# Values estimated by a neural network (not calculations)

At the ML-r2SCAN+U and HSE06 level, Fr2Mo4O7F8 (Cmme) shows an electronic part of the relative permittivity (εel) of 3.25.
According to ML-r2SCAN meta-GGA, Na2BeO2 (Fmmm) has an optical dielectric constant calculated with r2SCAN of 2.49.
According to ML-HSE06 hybrid DFT, K6Hf2TiO9 (P-1) has an electronic part of the relative permittivity (εel) of 2.82.
At the ML-r2SCAN and r2SCAN+rVV10 level, Sc3Al2Ag6BTe12 (R3) shows an electronic part of the relative permittivity (εel) of 8.9.
At the ML-r2SCAN and r2SCAN+rVV10 level, AgZnGaSe3 (Cm) shows an electronic part of the relative permittivity (εel) of 7.46.
According to ML-r2SCAN meta-GGA, CaYCuS3 (Pnma) has an electronic part of the relative permittivity (εel) of 6.32.
At the ML-HSE06 hybrid DFT level, LiDyTe2 (R-3m) shows an electronic part of the relative permittivity (εel) of 7.26.
According to ML-PBEsol+U, SrLa2TiO6 (P21/c) has an electronic part of the relative permittivity (εel) of 5.00.
At the ML-r2SCAN meta-GGA level, BaCd2Se3 (Cc) shows an optical dielectric constant calculated with r2SCAN of 5.98.
According to ML-HSE06 hybrid DFT, BiGaO3 (Pnma) has an electronic part of the relative permittivity (εel) of 5.76.
At the ML-r2SCAN meta-GGA level, Sc4ZnPbO8 (P-1) shows an optical dielectric constant calculated with r2SCAN of 4.69.
According to ML-r2SCAN and HSE06, π-GdBO3 (C2/c) has an electronic part of the relative permittivity (εel) of 3.41.